Si2NiPdAu [P21] by ML-r2SCAN → plasma frequency 4.1 eV
a-Si27.3Sr2.8Y3.1Ta1.4O65.5 by ML-r2SCAN (remark: a learned potential made the glass) → formation energy -3.0 eV/atom
Fe(110) on In2O3(0001) (corundum structure) by ML-r2SCAN+rVV10 with HSE06 band edges → electron barrier -0.6 eV
HgPSe2 [P-3m1] by ML-r2SCAN → mean electron effective mass 0.26 m_e